Output of a DFT surrogate for real and hypothetical materials (not calculations)

ML-r2SCAN+rVV10 with HSE06 band edges run on Li3PO4 (010) covered by CoAl (110) finished: electron injection barrier = 4.24 eV
ML-r2SCAN+rVV10 with HSE06 band edges run on TiO2-terminated SrTiO3 (001) covered by V (110) finished: electron injection barrier = -0.01 eV
ML-r2SCAN+rVV10 with HSE06 band edges run on Mg-terminated KMgF3 (001) covered by Au (001) finished: electron injection barrier = 5.30 eV
ML-r2SCAN+rVV10 with HSE06 band edges run on MgO (110) covered by Pt3Sn (111) finished: electron injection barrier = 3.46 eV
ML-r2SCAN+rVV10 with HSE06 band edges run on MgO (001) covered by Cd (0001) finished: electron injection barrier = 3.58 eV
ML-r2SCAN+rVV10 with HSE06 band edges run on tetragonal zirconia-type HfO2 (101) covered by TiN (001) finished: electron injection barrier = 1.64 eV
ML-r2SCAN+rVV10 with HSE06 band edges run on Cd(0001) on ThO2(111) (fluorite structure) finished: electron injection barrier = 2.37 eV
ML-r2SCAN+rVV10 with HSE06 band edges run on Li-terminated LiAlO2 (101) covered by CuZn (110) finished: electron injection barrier = 2.87 eV
ML-r2SCAN+rVV10 with HSE06 band edges run on Mo(110) on C(110) (diamond structure) finished: electron injection barrier = 4.14 eV
ML-r2SCAN+rVV10 with HSE06 band edges run on MgAl2O4 (001) covered by Ni (001) finished: electron injection barrier = 3.18 eV
ML-r2SCAN+rVV10 with HSE06 band edges run on CaWO4 (112) covered by Pd (001) finished: electron injection barrier = 1.91 eV
ML-r2SCAN+rVV10 with HSE06 band edges run on Zr(0001) on Hf-ended SrHfO3(010) (orthorhombic perovskite structure) finished: electron injection barrier = 1.47 eV
ML-r2SCAN+rVV10 with HSE06 band edges run on V(110) on CdF2(111) (fluorite structure) finished: electron injection barrier = 0.17 eV
ML-r2SCAN+rVV10 with HSE06 band edges run on CaZrO3 (001) covered by Al (001) finished: electron injection barrier = 1.11 eV
ML-r2SCAN+rVV10 with HSE06 band edges run on corundum-type In2O3 (0001) covered by Al (001) finished: electron injection barrier = -0.74 eV
ML-r2SCAN+rVV10 with HSE06 band edges run on LiAlO2 (100) covered by Pd (001) finished: electron injection barrier = 2.80 eV
ML-r2SCAN+rVV10 with HSE06 band edges run on Hf-terminated SrHfO3 (010) covered by Bi (0001) finished: electron injection barrier = 3.12 eV
ML-r2SCAN+rVV10 with HSE06 band edges run on CaF2 (111) covered by Ga (010) finished: electron injection barrier = 3.90 eV
ML-r2SCAN+rVV10 with HSE06 band edges run on LaGaO3 (010) covered by Ir (111) finished: electron injection barrier = 3.05 eV
ML-r2SCAN+rVV10 with HSE06 band edges run on Ta(110) on CaCO3(10−14) (calcite structure) finished: electron injection barrier = 2.81 eV
ML-r2SCAN+rVV10 with HSE06 band edges run on LaAlO3 (10−14) covered by Ni (001) finished: electron injection barrier = 1.62 eV
ML-r2SCAN+rVV10 with HSE06 band edges run on LiGaO2 (010) covered by Ag (001) finished: electron injection barrier = 1.82 eV
ML-r2SCAN+rVV10 with HSE06 band edges run on In(101) on SnO(001) (litharge structure) finished: electron injection barrier = -0.36 eV
ML-r2SCAN+rVV10 with HSE06 band edges run on Si2N2O (010) covered by Ga (010) finished: electron injection barrier = 4.04 eV